Estimates, from a fitted model

For each compound: ML-estimated volume per atom [Å³]; ML-estimated melting temperature [K]; ML-estimated formation enthalpy [eV/atom]
Hg2Cu4K2OF12: 13.7, 972, -1.9
RuMnBa3O7: 14.8, 1735, -2.5
AlRbH4: 17.6, 504, -0.29
MoHZr2O3Cl6: 21, 783, -2.1
SbTlH2F10: 13.4, 383, -2.0
Mn2PbNb7Sm2: 19.6, 1551, -0.12
MgY3NaO6: 12.8, 2147, -3.4
CuSi7H6N4: 13.8, 810, -0.24